Machine-learning estimates, not calculations

| crystal | symmetry | case | method | remark | result |
|---|---|---|---|---|---|
| alpha-Al2O3 | R-3c | Mg on Al's site next to S on O's site | surrogate DFT-HSE06 | - | binding energy (positive if they attract) (Mg_Al(+1) + S_O(+4) → Mg_Al–S_O(+5)) 2.51 eV |
| alpha-quartz SiO₂ | P3₂21 | complex formed by an yttrium atom occupying a silicon lattice site and a nitrogen interstitial defect | ML-DFT-HSE06 | shallow levels aren't counted | transition level above valence band (0/-1) 4.17 eV |